- Al4 Mn1 Pt2(0001) surface in R3̄m: ML-RPBE adsorption energy of H by RPBE -0.15 eV
- Ag6 Co5 Fe20 Mn9 in I4/mmm: ML-r²SCAN formation energy 0.09 eV/atom
- Bi6 Hf1 Ta2(001) surface in C222: ML-r²SCAN surface energy 0.54 J/m2
- Tl₃Ni/amorphous Al₂O₃ stack: ML-r²SCAN (remark: a learned potential made the glass; this method failed a lab check) effective work function 3.79 eV
- F12 Sb2 Sr1 in P1̄: ML-r2SCAN+rVV10 formation energy -2.94 eV/atom
- a-(SnO₂)₀.₄(In₂O₃)₀.₁₄₃(ZrO₂)₀.₂₇₄(ZnO)₀.₁₈₃: ML-r2SCAN+rVV10 (remark: a learned potential made the glass) Young's modulus 119 GPa
- Ca1 Te2 in P6₃/mmc: ML-HSE06+D3 predicted band gap 1.00 eV
- Sr2RhAs in P21/m, As migration by the interstitial mechanism, path: the easiest: ML-r2SCAN on a learned potential's paths migration barrier 0.79 eV
- amorphous Ta74Y17Si9 oxide: ML-r²SCAN (remark: a learned potential made the glass) static dielectric constant 16.6
- YAu on SiGe(001): ML-r2SCAN with HSE06 band edges (remark: this method failed a lab check) electron barrier 0.29 eV
- ErMnRu2B4 in P-6m2: ML-r²SCAN plasma frequency 2.50 eV
- P₆H₃₀C₉Se₂₇O₈ in P2₁: ML-r2SCAN+rVV10 electron effective mass 3.3 m_e
- Bi1 Cu9 In1 O20 Si4 in P1̄: ML-r²SCAN predicted band gap 1.14 eV
- PbSn₀.₅Zr₀.₅O₃/Ca₀.₅Pb₀.₅Zr₀.₅Hf₀.₅O₃, (001) orientation, at the in-plane lattice constant of SrTiO₃: an ML model of a dielectric-dependent hybrid with spin–orbit coupling (remark: this method failed a lab check) hole barrier from the first layer into the second -0.47 eV
- R-3c Al2O3(01-12) on Fm-3m Rb2PtCl6(110): ML-r2SCAN+rVV10 with HSE06 band edges valence offset (film less substrate) 0.01 eV
- N6 Ti3 W1(0001) surface in R3̄m: an ML model of the study of adsorption in HSE06 (starting from r2SCAN's structures) adsorption energy of H by HSE06 -0.82 eV
- As1 O13 Pb4 Pu1 Sn2 in C2, temperature: 300: ML-r²SCAN mean lattice thermal conductivity with one isotope of each element at 300 K by the Boltzmann equation in r2SCAN 1.09 W/(m K)
- In1 Mn2 Nb4 Sn1(011̄2) surface in R3̄m: ML-r²SCAN work function 4.08 eV
- Ru(0001)/LiYF₄(101) (scheelite structure) interface: ML-r2SCAN+rVV10 with HSE06 band edges electron barrier 4.27 eV
- Sn₀.₀₆₂₅Ge₀.₉₃₇₅/Ge₀.₃₁₂₅Si₀.₆₈₇₅, (001) orientation, at the in-plane lattice constant of InP: ML-HSE06 with spin–orbit coupling (remark: this method failed a lab check) hole barrier from the first layer into the second 0.38 eV
- Ir(111)/B-terminated Ta₂B(001) (CuAl2 structure) interface: ML-r2SCAN+rVV10 (remark: this method failed a lab check) work of separation 5.40 J/m²
- Rh7 S4 Sn4 in C2/m, S diffusing interstitially, path: the easiest: ML-r2SCAN on a learned potential's paths migration barrier 0.78 eV
- Ag2 O8 Rh3 in C2/m: ML-r²SCAN resistivity at 300 K 154 μΩ cm
- Mg2 O7 V2 in P3̄: ML-PBEsol+U (remark: without LO-TO splitting) highest zone-center phonon 963 cm-1